Estimated by a model fitted to DFT

Within estimated r2SCAN+rVV10, Pt3Sn(111) on MgF2(100) (rutile structure) (remark: this method failed a lab check: a work of adhesion's change between two substrates) is found to have an ideal work of separation of 0.41 J/m².

Within estimated r2SCAN+rVV10, Zr(10-10) grown on ZrTe(10-11) is found to have an ideal work of separation of 3.02 J/m².

Zr3Si(100) grown on TiO2(112) [I4_1/amd] was studied in estimated r2SCAN+rVV10 (remark: this method failed a lab check: work of separation), where its ideal work of separation equals 2.27 J/m².

Cd(0001) grown on Zr5Te4(110) was studied in estimated r2SCAN+rVV10, where its ideal work of separation equals 0.9 J/m².

Within estimated r2SCAN+rVV10, P63/mmc Hf(0001) on Pm-3m NdCd(100) is found to have an ideal work of separation of 2.63 J/m².

IrO2(110) grown on Li3As(10-10) was studied in estimated r2SCAN+rVV10 (remark: this method failed a lab check: work of separation), where its ideal work of separation equals 1.93 J/m².

ZrRu(110) grown on Ti5Se4(100) was studied in estimated r2SCAN+rVV10, where its ideal work of separation equals 1.83 J/m².

Sr3SiO(100) grown on NaBr(110) was studied in estimated r2SCAN+rVV10, where its ideal work of separation equals 0.46 J/m².

HfSi(001) grown on Ti2Se(110) was studied in estimated r2SCAN+rVV10, where its ideal work of separation equals 3.04 J/m².

Within estimated r2SCAN+rVV10, Pm-3m Cu3Au(111) on Fm-3m LuS(100) is found to have an ideal work of separation of 1.98 J/m².

Within estimated r2SCAN+rVV10, AcH2(110) grown on NaErS2(10-14) (remark: this method failed a lab check: work of separation) is found to have an ideal work of separation of 0.99 J/m².

Within estimated r2SCAN+rVV10, Fd-3m YRh2(100) on Fd-3m La2Sn2O7(100) (remark: this method failed a lab check: work of separation) is found to have an ideal work of separation of 4.29 J/m².